# Properties predicted by machine learning for known or invented materials (not simulated directly)

* Ti₃OsIr intermetallic in P4/mmm, tetragonal: ML-DFT-r2SCAN predicted E_g 0.00 eV